triclinic SrNi2Sn (space group P-1, triclinic) / ML-DFT (r2SCAN) / imaginary dielectric function ε2 (interband only) at 1 eV 17.6
trigonal Ba4CoSi6Ni8Ir2Au2 (space group P3m1, trigonal) / ML-DFT (r2SCAN) / imaginary dielectric function ε2 (interband only) at 1 eV 30.2
LuGa2B2C (space group I4/mmm) / ML-DFT (r2SCAN) / imaginary dielectric function ε2 (interband only) at 1 eV 19.0
Zn2Ni14SnGe16As7Pd8 (space group P4mm) / ML-DFT (r2SCAN) / imaginary dielectric function ε2 (interband only) at 1 eV 38.3
tetragonal La5SiO4 (space group I4/m, tetragonal) / ML-r2SCAN+rVV10 / imaginary dielectric function ε2 (interband only) at 1 eV 6.4
Sc6AlSb2Te3 (space group C2/m) / ML-DFT (r2SCAN) / imaginary dielectric function ε2 (interband only) at 1 eV 16.7
orthorhombic LaPtAu (space group Cmcm, orthorhombic) / ML-DFT (r2SCAN) / imaginary dielectric function ε2 (interband only) at 1 eV 24.1
triclinic GeZn6Ga (space group P-1, triclinic) / ML-DFT (r2SCAN) / imaginary dielectric function ε2 (interband only) at 1 eV 49.3
orthorhombic Ta19GeB3 (space group Imm2, orthorhombic) / ML-DFT (r2SCAN) / imaginary dielectric function ε2 (interband only) at 1 eV 44.9
hexagonal Y2IrGa3 (space group P63/mmc, hexagonal) / ML-DFT (r2SCAN) / imaginary dielectric function ε2 (interband only) at 1 eV 24.5
hexagonal Ti6La5 (space group P63/mmc, hexagonal) / ML-DFT (r2SCAN) / imaginary dielectric function ε2 (interband only) at 1 eV 54.0
tetragonal Y2MgZr5Ge6 (space group P4/mbm, tetragonal) / ML-DFT (r2SCAN) / imaginary dielectric function ε2 (interband only) at 1 eV 24.8
Hf4MnGa (space group P4/mmm) / ML-DFT (r2SCAN) / imaginary dielectric function ε2 (interband only) at 1 eV 33.9
rhombohedral MgSc3ZnRu (space group R-3m, rhombohedral) / ML-DFT (r2SCAN) / imaginary dielectric function ε2 (interband only) at 1 eV 30.6
monoclinic La6Tm6Al11Ni2Rh5 (space group P2/m, monoclinic) / ML-DFT (r2SCAN) / imaginary dielectric function ε2 (interband only) at 1 eV 34.7
trigonal YTm5In3Ni4Rh6 (space group P3m1, trigonal) / ML-DFT (r2SCAN) / imaginary dielectric function ε2 (interband only) at 1 eV 39.5